Machine-learning estimates, not calculations

{"formula": "monoclinic HfO2", "sg": "#14", "case": "barium–sodium complex (Ba_Hf–Na_i)", "xc": "ML-HSE06 hybrid DFT", "remark": "shallow levels aren't counted", "transition level above valence band (+1/-1) [eV]": 1.39}